Surrogate-model predictions for materials that may not exist.

Crystal; Space group; Theory; Result
Cu1 F6 Os1; P-1; ML-DFT-r2SCAN; phonon cut-off frequency ν_max 665 cm^-1
Ca1 Ga1 Ge1 N1 Sr1; P2₁/m; ML-DFT-r2SCAN; real relative permittivity (n² − k²) at 633 nm 11
Ga2 La5 Rh3; Pc; ML-DFT-r2SCAN; imaginary part of the dielectric constant due to interband transitions at 0.75 eV 50
MgSn; P6/mmm; ML-r2SCAN+rVV10; D_calc 4.8 g/cm^3